# A fitted model's guesses for materials that may not exist (not first-principles results)

Compound  Space group  Method  Bulk modulus B0 [GPa]
AgBiTeO4  I4/m  ML-r2SCAN+U+rVV10  44
orthorhombic gadolinium nickelate  -  ML-r2SCAN+U  185
Zr2CN  P63/mmc  ML-DFT-r2SCAN  239
Ag₃ScNa₂KAs₂  Amm2, orthorhombic  ML-DFT-r2SCAN  39